Surrogate-model predictions

[ML-estimated HSE06] rutile SnO2 (P42/mnm), Cl interstitial next to interstitial Cl: binding energy at E_F = mid-gap = 0.23 eV
[ML-estimated HSE06] anatase TiO2 (I41/amd), nearest-neighbor pair of an extra, interstitial hydrogen atom and interstitial copper: binding energy of the +2 complex = 0.04 eV
[ML-HSE06] β-Ga2O3, interstitial Ga next to interstitial K: binding energy with the Fermi level at mid-gap = -0.89 eV
[ML-predicted HSE06] monoclinic ZrO2, complex of substitutional C on the O sublattice and Mn on the Zr site: binding energy of the pair in charge state +6 = 0.66 eV
[ML-estimated HSE06] monoclinic HfO2 (P21/c), nearest-neighbor pair of a hydrogen atom at an interstitial site and selenium substituting for oxygen: binding energy of the pair in charge state +7 = -1.01 eV
[ML-HSE06] HfZrO4 (Pc), vacant O site beside substitutional W on the Hf sublattice, an ordered alloy: Fermi-level-dependent binding energy at the conduction band's bottom = 0.92 eV
[surrogate HSE06] alpha-Al2O3 (R-3c), substitutional Na on the Al site and La at a site normally held by Al on neighbouring sites: binding energy for all-neutral constituents = 1.13 eV
[ML-predicted HSE06] bulk hexagonal BN, complex of an extra C atom between lattice sites and Sc at a site normally held by B at nearest-neighbour separation: binding energy (Fermi level at the conduction band's bottom) = 1.55 eV
[ML-HSE06] zinc-blende GaAs, nearest-neighbour configuration of the As_Ga substitutional defect and Re on the Ga sublattice: binding energy (positive if they attract) (between neutral defects) = 0.34 eV
[ML-estimated HSE06] wurtzite GaN, 1NN complex of La occupying one Ga site with one Li atom in place of a host Ga atom: binding energy for La_Ga(0) + Li_Ga(-2) → La_Ga–Li_Ga(-2) = 0.28 eV
[ML-HSE06] cubic diamond (C), aluminum in place of one carbon atom next to a sodium interstitial: binding energy with the Fermi level at the valence band's top = 0.73 eV
[surrogate HSE06] β-Si3N4 (P63/m), V_Si-Mn_i complex: binding energy (positive if they attract) (v_Si(-4) + Mn_i(0) → v_Si–Mn_i(-4)) = 2.03 eV
[ML-estimated HSE06] silicon, tantalum in place of one silicon atom paired with zinc at a silicon site: complex binding energy, Ta_Si(+1) + Zn_Si(0) → Ta_Si–Zn_Si(+1) = 0.88 eV
[surrogate HSE06] SiGe, ordered as zinc blende (the real alloy is random), Mg on Ge's site next to interstitial C: binding energy (positive if they attract) (Mg_Ge(0) + C_i(0) → Mg_Ge–C_i(0)) = 1.69 eV
[ML-estimated HSE06] bulk 2H-WSe2, Sr on the W site beside Sc at a W site: binding energy (positive if they attract) (Sc_W(0) + Sr_W(+1) → Sc_W–Sr_W(+1)) = 1.53 eV
[surrogate HSE06] w-AlN, first-neighbour pair formed by an empty Al lattice site and a single Li interstitial: charge-neutral pair binding energy = 6.02 eV